- monolayer GeS on NbC(100): ML-r2SCAN+rVV10 unrelaxed work of adhesion 0.83 J/m2
- PdBi2/monolayer GaTe: ML-r2SCAN+rVV10 unrelaxed work of adhesion 0.27 J/m2
- Mo (111)/monolayer PdS2: ML-r2SCAN+rVV10 unrelaxed work of adhesion 5.35 J/m2
- TiC (100)/monolayer SnSe2: ML-r2SCAN+rVV10 unrelaxed work of adhesion 0.62 J/m2
- monolayer Sb2Te3 on CuZn(110): ML-r2SCAN+rVV10 unrelaxed work of adhesion 0.82 J/m2
- monolayer WSSe (S side down) on Al(110): ML-r2SCAN+rVV10 unrelaxed work of adhesion 0.59 J/m2
- TaN (100)/monolayer ZrSe2: ML-r2SCAN+rVV10 unrelaxed work of adhesion 1.69 J/m2
- Sb (01-12)/monolayer MoTe2: ML-r2SCAN+rVV10 unrelaxed work of adhesion 0.37 J/m2